Machine-learning estimates, not calculations

{"formula": "wurtzite BeO", "sg": "No. 186", "case": "diffusion of interstitial P, singly positive", "xc": "surrogate hybrid DFT (HSE06)", "migration barrier [eV]": 1.64}
{"formula": "ZnTe", "case": "diffusion of interstitial Co, doubly positive", "xc": "estimated DFT (r2SCAN)", "migration barrier [eV]": 0.55}
{"formula": "rutile TiO2", "sg": "No. 136", "case": "diffusion of interstitial Mo, net charge +4", "xc": "ML-predicted DFT (r2SCAN)", "migration barrier [eV]": 1.57}
{"formula": "3C-SiC", "sg": "No. 216", "case": "diffusion of interstitial Nb, triply positive", "xc": "ML-estimated DFT (r2SCAN)", "migration barrier [eV]": 2.42}
{"formula": "AlAs", "case": "diffusion of interstitial S, doubly positive", "xc": "ML-DFT (r2SCAN)", "migration barrier [eV]": 1.21}
{"formula": "zircon-type HfSiO4", "sg": "No. 141", "case": "vacancy-assisted diffusion of substitutional S on O sites, singly positive", "xc": "ML-DFT (r2SCAN)", "migration barrier [eV]": 3.33}
{"formula": "corundum Al2O3", "sg": "No. 167", "case": "diffusion of interstitial Cr, net charge 0", "xc": "ML-predicted hybrid DFT (HSE06)", "migration barrier [eV]": 2.88}
{"formula": "zinc-blende ZnS", "sg": "No. 216", "case": "vacancy-assisted diffusion of substitutional N on S sites, triply positive", "xc": "ML-predicted DFT (r2SCAN)", "migration barrier [eV]": 1.72}